Machine-learning estimates, not calculations

{"formula": "monoclinic HfO2", "sg": "P21/c", "case": "K interstitial as a nearest neighbour of C at an interstitial site", "xc": "ML-HSE06", "charge-conserving binding energy for C_i(-3) + K_i(0) → C_i–K_i(-3) [eV]": 1.5}
{"formula": "zinc-blende AlAs", "case": "Si substituting for Al next to the C_Al substitutional defect", "xc": "ML-HSE06", "E_B (neutral) [eV]": 1.07}
{"formula": "3C-SiC", "case": "Se on C's site next to Se on Si's site", "xc": "ML-predicted HSE06", "neutral binding energy [eV]": 0.52}
{"formula": "wurtzite GaN", "case": "Sc on the Ga sublattice and an interstitial Cl atom on neighbouring sites", "xc": "ML-HSE06", "charge-neutral pair binding energy [eV]": 0.56}
{"formula": "α-Al2O3", "case": "nearest-neighbor pair of In on the Al site and substitutional C on the O sublattice", "xc": "surrogate HSE06", "pair binding energy at total charge +4 [eV]": 0.51}
{"formula": "crystalline InGaZnO4, with Ga and Zn ordered in rows", "case": "complex of Hf at a site normally held by Ga and a single Li atom replacing Zn at nearest-neighbour separation", "xc": "ML-predicted HSE06", "binding energy (positive if they attract) (Hf_Ga(+1) + Li_Zn(-1) → Hf_Ga–Li_Zn(0)) [eV]": 0.52}
{"formula": "diamond cubic Si", "sg": "Fd-3m", "case": "Lu on Si's site next to P on Si's site", "xc": "ML-estimated HSE06", "binding energy of the 0 complex [eV]": 1.08}
{"formula": "low quartz (SiO2)", "case": "Ga_Si-P_O pair", "xc": "ML-estimated HSE06", "binding energy at E_F = the valence band's top [eV]": 5.92}